Q: What does ML-r²SCAN give for O12 Sc2 Se4 Sr1 (P-1)?
A: The m<sub>h</sub> is 5.2 m_0.

Task: estimate the ML-r²SCAN+rVV10 result for H3 K1 S3 Si2 (P2<sub>1</sub>/c).
Answer: m<sub>h</sub> 4.6 m_0

Task: estimate the ML-r²SCAN+rVV10 result for H6 N2 S2 Zr1 (Pca2<sub>1</sub>).
Answer: m<sub>h</sub> 1.57 m_0

Q: What does ML-r²SCAN give for RaCaMgP2 (Cmc21)?
A: The m<sub>h</sub> is 0.64 m_0.

Task: estimate the ML-r²SCAN+rVV10 result for C26H18Br4CuCl4O2 (P-1).
Answer: m<sub>h</sub> 11.9 m_0

Task: estimate the ML-r²SCAN result for F2 O1 Se2 V2 Y2 (I4/mmm).
Answer: m<sub>h</sub> 3.2 m_0

Task: estimate the ML-r²SCAN+rVV10 result for As1 Br1 Ra2 (R-3m).
Answer: m<sub>h</sub> 5.0 m_0

Task: estimate the ML-r²SCAN+rVV10, without spin-orbit coupling, averaged at 300 K, over all directions result for Ba2 S5 W1 (I4mm).
Answer: avg. m<sub>h</sub>* 0.89 m_0